Estimated by a model fitted to DFT

surrogate r2SCAN+rVV10 run on orthorhombic barium indate (100)/cubic zinc chromite (100) interface finished: separation work = 3.77 J m⁻²
surrogate r2SCAN+rVV10 run on cubic PaAs (100)/hexagonal cadmium bromide (0001) [4H polytype] interface (remark: this method failed a lab check: work of separation) finished: separation work = 0.45 J m⁻²
surrogate r2SCAN+rVV10 run on P42/mnm CrO2(101) on C2/m TaAs2(10-1) finished: separation work = 1.68 J m⁻²
surrogate r2SCAN+rVV10 run on orthorhombic Pt2Ge3 (100)/tetragonal silver gallium telluride (110) interface (remark: this method failed a lab check: work of separation) finished: separation work = 1.46 J m⁻²
surrogate r2SCAN+rVV10 run on cubic trichromium silicide (100)/cubic palladium (100) interface finished: separation work = 4.64 J m⁻²
surrogate r2SCAN+rVV10 run on cubic Ir3Ge7 (100)/hexagonal BaAgP (10-10) interface (remark: this method failed a lab check: work of separation) finished: separation work = 1.45 J m⁻²
surrogate r2SCAN+rVV10 run on Fm-3m Li2O(111) on I-42d CuBS2(110) finished: separation work = 0.32 J m⁻²
surrogate r2SCAN+rVV10 run on Fddd TiGe2(111) on Pnma HfSi(001) finished: separation work = 2.35 J m⁻²
surrogate r2SCAN+rVV10 run on P3121 IrGe4(0001) on P63/mmc Ti(0001) finished: separation work = 4.02 J m⁻²
surrogate r2SCAN+rVV10 run on hexagonal titanium diboride (0001)/tetragonal dititanium nitride (110) interface finished: separation work = 6.42 J m⁻²
surrogate r2SCAN+rVV10 run on Fm-3m PbS(111) on Pnma SrV2O6(100) finished: separation work = 0.34 J m⁻²
surrogate r2SCAN+rVV10 run on tetragonal zirconium monosulfide (001)/tetragonal lead titanate (100) interface (remark: this method failed a lab check: work of separation) finished: separation work = 0.83 J m⁻²
surrogate r2SCAN+rVV10 run on tetragonal titanium aluminide (110)/orthorhombic nickel monoboride (111) interface finished: separation work = 3.56 J m⁻²
surrogate r2SCAN+rVV10 run on orthorhombic potassium aurate (011)/titanium dioxide (100) [P4_2/mnm] interface finished: separation work = 0.73 J m⁻²
surrogate r2SCAN+rVV10 run on nickel (001)–tantalum nitride (10−10) (tungsten carbide structure) interface (remark: this method has passed no lab check, and failed one on pairs that react) finished: ideal work of separation (W_sep) = 3.1 J m⁻²
surrogate r2SCAN+rVV10 run on cubic TiIr3 (110)/cubic YRh2 (110) interface finished: separation work = 5.16 J m⁻²